formula; symmetry; functional; maximum spin moment within an atomic sphere [μ_B]
LiMn₃Tl₂FeF₁₈; R3m; ML-r2SCAN+U; 3.86
LaFePdGa₂; I4̄m2; ML-DFT-r2SCAN; 2.84
Ca4NiFe3O10; P21/c; ML-r2SCAN+U; 3.88
Nb₂ZnCu₂; C2/m; ML-DFT-r2SCAN; 0.34
Gd12Th2In6Ga36Pd3; P2/m; ML-DFT-r2SCAN; 7.16
IrGa₂TeO₆; C2/c; ML-r2SCAN+U; 0.53
Sc₇FeP₂Pd₄; Cmm2; ML-DFT-r2SCAN; 2.15
Nb₂Al₄Co₄Si₅B₂; I4̄3m; ML-DFT-r2SCAN; 0.38
BaCr2Te4; Pnma; ML-r2SCAN+rVV10; 3.24
Sr₉MnSb₁₂Pd₁₅; Cmcm; ML-DFT-r2SCAN; 4.17
HfCoRuSn; F4̄3m; ML-DFT-r2SCAN; 1.43
Cu₁₀Mo₂SO₁₇; P1̄; ML-DFT-r2SCAN; 0.61